# Approximate values from a learned model for possibly hypothetical materials (not calculations)

La3PdN (P2/m), (100) surface by ML-r2SCAN => vacuum work function 2.65 eV
Nb3W6Co (P4/mmm, tetragonal), (105) surface plane by ML-r2SCAN => vacuum work function 4.68 eV
IrGa (Pm-3m, cubic), (210) surface plane by ML-r2SCAN => vacuum work function 4.76 eV
W2Ni (C2/c, monoclinic), (110) surface plane by ML-r2SCAN => vacuum work function 4.50 eV
MoMnB2 (Amm2, orthorhombic), (113) surface plane by ML-PBEsol => vacuum work function 4.70 eV
Sr6FeIr2O12 (C2/m, monoclinic), (131) surface plane by ML-PBEsol => vacuum work function 3.92 eV
Ba3Sc2O7 (I4/mmm), (110) surface by ML-r2SCAN => vacuum work function 5.28 eV
Ni3In5 (Cmmm), (010) surface by ML-r2SCAN => vacuum work function 4.25 eV
Zn3MoO5 (C2/m, monoclinic), (001) surface plane by ML-PBEsol => vacuum work function 4.77 eV
S2RuRh4Mn4 (Fmmm, orthorhombic), (001) surface plane by ML-r2SCAN => vacuum work function 4.69 eV
TiAl2Ge2 (P-3m1, trigonal), (10-12) surface plane by ML-r2SCAN => vacuum work function 4.37 eV
SrCu2Ge2 (P4/nmm, tetragonal), (111) surface plane by ML-r2SCAN => vacuum work function 3.69 eV
Cu7Ge2PdW14 (Fd-3m, cubic), (111) surface plane by ML-r2SCAN => vacuum work function 4.70 eV
ThZr5C2N4 (P2_1/m, monoclinic), (10-2) surface plane by ML-r2SCAN => vacuum work function 2.19 eV
Pt4B (Ccce, orthorhombic), (011) surface plane by ML-r2SCAN => vacuum work function 5.48 eV
ScIn (Pnma, orthorhombic), (210) surface plane by ML-r2SCAN => vacuum work function 4.02 eV